BaSmMgRuO6 (I-4)
functional: ML-DFT-r2SCAN
hole mass (along c): 4.9 m_e

Cs2K3Pa5P10 (R3)
functional: ML-DFT-r2SCAN
hole mass (along c): 4.3 m_e